Surrogate-model predictions

We ran ML-estimated HSE06 on a nearest-neighbor pair of a H atom at an interstitial site and a Be atom occupying a Hf site in ferroelectric orthorhombic HfO2 and found that its binding energy (positive if they attract) (Be_Hf(0) + H_i(+1) → Be_Hf–H_i(+1)) is 1.11 eV.